| crystal | space group | system | functional | remark | result |
|---|---|---|---|---|---|
| In0.3125Ga0.6875As0.6875P0.3125/InGaP (In fraction 0.375) interface on a (001) GaAs substrate | - | - | ML-HSE06 + spin-orbit coupling | this method failed a lab check | conduction band offset (In0.375Ga0.625P relative to In0.3125Ga0.6875As0.6875P0.3125) 0.34 eV |
| CaScPuO6 | P-31c, trigonal | - | ML-r2SCAN+U, with HSE06's ε∞ | - | static dielectric constant ε_0 15.1 |
| NaMnP | P4/nmm, tetragonal | - | ML-HSE06 | - | high-frequency relative permittivity 7.42 |
| CuPd (110)/Si-ended FeSi-structured CoSi (111) | - | - | ML-r2SCAN+rVV10 | this method failed a lab check | ideal work of separation (W_sep) 3.49 J m-2 |
| Sr3La2Mn3Bi2O2 | P4bm, tetragonal | - | ML-r²SCAN | - | formation energy -1.41 eV atom⁻¹ |
| B0.71Si0.29 glass (density 2.282 g/cm³) | - | - | ML-r2SCAN+rVV10 | a learned potential made the glass | elastic modulus (E) 194 GPa |
| Mg11Sc3Mn3V3O26 | P-1, triclinic | - | ML-r2SCAN+U | without LO-TO splitting | highest-frequency Γ mode without LO–TO splitting 727 cm^-1 |
| SrGe2B2O8 (001) surface | Pnma, orthorhombic | from the bulk band edges | ML-HSE06 | - | ionisation energy 8.51 eV |
| Ba10As2Te7 | P2_1/c, monoclinic | Vac_Te^0, at the Te-rich extreme | ML-r²SCAN | - | ΔE_f 4.40 eV |
| K3BiTe2 | P-3m1, trigonal | - | ML-r2SCAN+rVV10 | - | formation energy -0.98 eV atom⁻¹ |
| BaAgGa2Mg | I-4m2, tetragonal | - | ML-r²SCAN | - | G-modulus 26.3 GPa |
| Ba2SrS3 | P-3m1, trigonal | - | ML-r2SCAN+rVV10 | - | CBM effective mass 0.45 m₀ |
| AlBScOxNy glass (Al:B:Sc = 71:18:11, O:N = 62:38) | - | - | ML-r2SCAN+rVV10 | a learned potential made the glass | elastic modulus (E) 162 GPa |
| SbCl3F2 | I-4, tetragonal | - | ML-r2SCAN+rVV10 | - | formation energy -1.53 eV atom⁻¹ |
| Sr2MgAlN3 | P212121 | Al migration by the vacancy mechanism, charge: 3, path: the easiest | ML-HSE06 on a learned potential's paths | - | migration energy 2.42 eV |
| SrCaPuO6 | P6_3/m, hexagonal | - | ML-r2SCAN+U | - | formation energy -2.73 eV atom⁻¹ |
| Cmcm LaRh(010) on I41/amd LuVO4(100) | - | - | ML-r2SCAN+rVV10 | this method failed a lab check | separation work 1.19 J m-2 |
| LaTiTaO6 | Pna2_1, orthorhombic | Vac_O | ML-HSE06 | further charges may be stable | acceptor ionization energy (-/0) 4.22 eV |
| MgVSiO4 | Imma, orthorhombic | - | ML-r2SCAN+U | - | predicted bandgap energy 2.62 eV |
| Os2TiSn | Pn-3m, cubic | - | ML-r²SCAN | - | G-modulus 132 GPa |
| ScSb/amorphous Al2O3 stack | - | - | ML-r²SCAN | a learned potential made the glass; this method failed a lab check | effective work function (EWF) 3.58 eV |
| Hf | P6_3/mmc, hexagonal | Mn at infinite dilution | ML-r²SCAN | - | heat of solution with respect to the pure elemental solute 0.42 eV |
| amorphous Si44Pt30Al26 oxide | - | - | ML-HSE06 | a learned potential made the glass | predicted E_g (with band tails) 4.37 eV |
| Zr2Co3 | Cmce, orthorhombic | - | ML-r²SCAN | - | formation energy -0.15 eV atom⁻¹ |
| Mg (0001)/ZrO2-ended cubic perovskite-structured BaZrO3 (001) | - | - | ML-r2SCAN+rVV10 with HSE06 band edges | - | Φ_Bn 0.62 eV |
| ZnO (10-10) contacted by Ru2Si | - | - | ML-r2SCAN with HSE06 band edges | this method failed a lab check | Φ_Bn -0.12 eV |
| largely disordered LaIr/amorphous HfSiO4 stack, with 7 O/nm² at the interface | - | - | ML-r²SCAN | a learned potential made the glass; this method failed a lab check | effective work function (EWF) 3.83 eV |
| LaPt5Ge (102) surface | P4/mmm, tetragonal | - | ML-RPBE | - | DFT (RPBE) adsorption energy for O* 0.50 eV |
| RaS3 | C2/m, monoclinic | - | ML-r2SCAN+rVV10 | - | formation energy -1.25 eV atom⁻¹ |
| 6H-SiC (000-1) contacted by NbB | - | - | ML-r2SCAN with HSE06 band edges | this method failed a lab check | Φ_Bn 1.35 eV |
| La2SiAsPdRh | Cmm2, orthorhombic | - | ML-r²SCAN | - | bulk elastic modulus 99 GPa |
| B2TePIr8Pd (001) surface | P-1, triclinic | - | an ML model of the study of adsorption in HSE06 (starting from r2SCAN+rVV10's structures) | - | oxygen adsorption energy calculated with the HSE06 hybrid functional 1.12 eV |